Predictions of a model fitted to DFT for real and hypothetical materials:

Formula  Functional  Shortest distance across the interface [Å]
film of cubic HoTe(100) on cubic BaSnO$_3$(110), coincidence cell 2  ML-r2SCAN+rVV10  2.01